ML-r2SCAN+rVV10 with HSE06 band edges gives a chlorine vacancy ($\mathrm{V_{Cl}}$) in CdCl$_6$CsTl in P312 (remark: further charges may be stable) an E(-1/0) - E$_{VBM}$ of 2.81 eV. ML-r2SCAN with HSE06 band edges predicts that an YSn$_3$/AlSb(110) Schottky junction (remark: this method failed a lab check) has a Φ$_{Bn}$ of 0.90 eV.